Machine-learning estimates, not calculations

crystal, method, remark, work of separation W_sep [J m⁻²]
P63/mmc V2AlC(0001) on R-3m RbYS2(11-20), ML-predicted r2SCAN+rVV10, this method failed a lab check: work of separation, 1.7
Ti6Ge5(110)/CoSn(20-21), ML-predicted r2SCAN+rVV10, -, 3.6